Surrogate-model predictions

{"compound": "P4/mbm V3B2(100) on R-3m RbDyS2(0001)", "method": "ML-predicted r2SCAN+rVV10", "remark": "this method failed a lab check: work of separation", "work per unit area to separate the interface into two free surfaces [J m⁻²]": 0.5}
{"compound": "P63/mmc Mg(10-10) on P21/m HfSe3(001)", "method": "ML-predicted r2SCAN+rVV10", "remark": "this method failed a lab check: work of separation", "work per unit area to separate the interface into two free surfaces [J m⁻²]": 1}
{"compound": "cubic PbS(111)/zircon-type GdVO4(100) junction", "method": "ML-predicted r2SCAN+rVV10", "work per unit area to separate the interface into two free surfaces [J m⁻²]": 0.3}
{"compound": "film of RuAl(110) on V-ended V2AlC(0001)", "method": "ML-predicted r2SCAN+rVV10", "remark": "this method has passed no lab check, and failed one on pairs that react", "reversible work per unit area to separate the interface into two free surfaces [J m⁻²]": 5.2}
{"compound": "cubic V3Si(100)/rhombohedral BaNiF6(11-20) junction", "method": "ML-predicted r2SCAN+rVV10", "remark": "this method failed a lab check: work of separation", "work per unit area to separate the interface into two free surfaces [J m⁻²]": 3.6}
{"compound": "hexagonal Ni3N(11-21)/CrB-type TaB(001) junction", "method": "ML-predicted r2SCAN+rVV10", "work per unit area to separate the interface into two free surfaces [J m⁻²]": 5}
{"compound": "γ′-Cu3Al(001)/cubic LaRh2(110) junction", "method": "ML-predicted r2SCAN+rVV10", "work per unit area to separate the interface into two free surfaces [J m⁻²]": 3}
{"compound": "orthorhombic Pd3Te2(110)/hexagonal ZnO(10-10) junction", "method": "ML-predicted r2SCAN+rVV10", "remark": "this method failed a lab check: work of separation", "work per unit area to separate the interface into two free surfaces [J m⁻²]": 1}